Estimated by a model fitted to DFT

Task: estimate the surrogate HSE06 result for Mn on C's site next to interstitial C in C (space group Fd-3m) (remark: shallow levels aren't counted).
Answer: transition level above valence band (+1/0) 2.26 eV

Q: What does estimated HSE06 give for a complex of I at the O position and Ti at the Mg position (I_O–Ti_Mg) in rock-salt magnesium oxide?
A: The binding energy (positive if they attract) (I_O(+1) + Ti_Mg(+2) → I_O–Ti_Mg(+3)) is -0.45 eV.

Task: estimate the ML-predicted HSE06 result for a complex of the F interstitial and interstitial O (F_i–O_i) in low quartz (silica).
Answer: binding energy (positive if they attract) (Fermi level at the conduction band's bottom) -1.01 eV

Q: What does ML-HSE06 give for a complex of Re at the Al position and Sn at the Al position (Re_Al–Sn_Al) in zinc-blende aluminum arsenide (space group F-43m, no. 216)?
A: The binding energy (positive if they attract) (Re_Al(+1) + Sn_Al(+1) → Re_Al–Sn_Al(+2)) is -0.23 eV.